Surrogate-model predictions

[ML-predicted DFT-HSE06] ZnO, Fe–Sn defect pair (Feᵢ–Sn(Zn)): complex binding energy for Fermi energy at the valence band edge (positive = bound) = -2.11 eV